Rough figures, taken from calculations and perturbed at random

theta-Al2O3 [C2/m], one N atom in place of a host O atom paired with N on the O sublattice at nearest-neighbour distance
functional: approximate HSE06
transition level for +2/0 relative to the VBM: 1.68 eV

4H-SiC, complex of Ga in place of one Si atom and a vacant Si site
functional: approximate HSE06
remark: Ga_Si–v_Si can rearrange into a lower defect; v_Si can rearrange into a lower defect
binding energy of the pair in charge state -2: -0.49 eV

Hf0.5Zr0.5O2 in hafnia's polar orthorhombic form, with Hf and Zr in alternate (001) planes, F at a site normally held by O and the O monovacancy on neighbouring sites
functional: approximate HSE06
ε(0/-3) referenced to the valence band edge: 5.39 eV

silicon, substitutional S on the Si site adjacent to As on the Si sublattice
functional: approximate HSE06
binding energy for all-neutral constituents: 1.3 eV

Ga2O3 [C2/m], migration of interstitial Mo, β-phase, charge +4, unpaired electrons: 2
functional: approximate r2SCAN
remark: r2SCAN's barrier changed by +0.31 eV from the smaller supercell to the larger, so it may not be converged in the cell's size; In r2SCAN a form with the displaced host atom further from the guest, or the host further rearranged, lies up to 0.3 eV below the lowest compact form
rate-limiting migration barrier (along [0 0 1]): 1.18 eV

monoclinic ZrO2 [P21/c], Nb on Zr's site next to a vacancy of Zr
functional: approximate HSE06
remark: the host may rearrange around Nb_Zr–v_Zr(+1); the host may rearrange around Nb_Zr–v_Zr(0)
transition level above valence band (+1/0): 1.92 eV

wurtzite GaN [P63mc], one P atom in place of a host N atom adjacent to an empty Ga lattice site
functional: approximate HSE06
remark: P_N–v_Ga can rearrange into a lower defect
defect-pair binding energy for P_N(0) + v_Ga(-3) → P_N–v_Ga(-3): 1.39 eV

HfO2 [Pca21], Si_Hf substitution next to titanium at a hafnium site
functional: approximate HSE06
thermodynamic charge transition level (-2/-3) from the valence band: 5.32 eV